Neural-network predictions for known or invented materials (not first-principles results)

Within ML-r2SCAN+rVV10, Ca3Sc4In2O12 (P-1) is found to have a static dielectric constant κ of 17.6. orthorhombic LaSc(AlO3)2 (Pnc2) was studied in ML-r²SCAN, where its static dielectric constant κ equals 21.8. hexagonal Rb6PbSe4 (P63mc) was studied in ML-r2SCAN+rVV10, where its static dielectric constant κ equals 7.8. Within ML-r2SCAN and r2SCAN+rVV10, triclinic BaAg2SiSe3S (P1) is found to have a static dielectric constant κ of 11.6.